Rough figures, taken from calculations and perturbed at random

[approximate HSE06] polar orthorhombic HfO2, C_O-C_O pair (remark: a level of C_O–C_O may be missing): binding energy (positive if they attract) (between neutral defects) = 5.36 eV